Approximate values: calculated results with some random noise added.

The approximate HSE06 number for the energy of the highest saddle point for an impurity jump of migration of the Sn_Ca–Vac_Ca pair in fluorite-type CaF₂ (neutral) is 0.87 eV.
[approximate r²SCAN+rVV10 with HSE06 band edges] The barrier height Φ_Bp for the Au (110)/TiS₃ monolayer contact (remark: this method failed a lab check: a barrier's change between two contacts, against spectra) is 1.38 eV.
We report the approximate HSE06 E(impurity at interface) − E(impurity in bulk Si) for S in place of Ge or Si at the interface of Si0.75Ge0.25 on Si(001) (1.69×10¹⁴ per cm²) (remark: the alloy is an ordered stand-in) as -0.06 eV.
For Ga on Si's site next to a vacancy of Si in 4H-SiC (P63mc) (remark: Ga_Si–v_Si can rearrange into a lower defect), the (2-/3-) CTL above the VBM at the approximate r2SCAN level of theory is 2.9 eV.
When F-43m AlP(100) on Fdd2 Ag2O3(010) is treated with approximate r²SCAN+rVV10 with HSE06 band edges, the conduction band offset of the film with respect to the substrate is 1.5 eV.
Modelling a-Pt₀.₅₀Si₀.₅₀/Si (contact sample 4, dopant: As_Si, plane 2, site 1, NN: 4 Si) with approximate HSE06+SOC, one finds that the change in n-type Schottky barrier height is about -0.47 eV.
Next is the CoSi–AlN (10-10) interface (remark: this method failed its lab check), where approximate r²SCAN with HSE06 band edges puts the barrier height Φ_Bp at 2.58 eV.
The value we adopt for the approximate r2SCAN energy barrier for three-dimensional migration of Cu diffusing interstitially in 4H-SiC (+1 charge state) is 1.58 eV.
We consider As on Si's site next to Ga on Si's site in alpha-quartz SiO2 (P3221), for which the approximate HSE06 binding energy of the complex for neutral pair from neutral constituents (> 0 is attractive) is 4.30 eV.
Here the 3D migration energy E_m (upper bound) for C diffusing interstitially in zircon-type HfSiO₄ (-2 charge state) is given by approximate r2SCAN as 1.0 eV.
With exchange and correlation described by approximate r2SCAN, the impurity-vacancy binding energy (positive for attraction) for migration of the Si_Ir–Vac_Ir pair in Ir is about 0.2 eV.
The entry for R-3m SrSn2As2(0001) on Pnma NdRhO3(011) (remark: this method failed a lab check: a barrier's change between two metals on one substrate; 4f levels left out) records the approximate r²SCAN+rVV10 with HSE06 band edges barrier height Φ_Bn as about 1.10 eV.
